Machine-learning estimates, not calculations

ML-estimated r2SCAN+rVV10 run on α-Tl (10-10)/rhombohedral MgTiO3 (01-12) (remark: this method failed a lab check: work of separation) finished: work of separation = 0.51 J/m²